Machine-learning estimates, not calculations

formula; theory; remark; work of separation W_sep [J/m²]
Cr(110) on TiO2(001) (brookite structure); ML-predicted r²SCAN+rVV10; this method failed a lab check: a work of adhesion's change between two substrates; 2.22
film of ZrH2(101) on BaNiF6(11-20); ML-predicted r²SCAN+rVV10; this method failed a lab check: work of separation; 3.7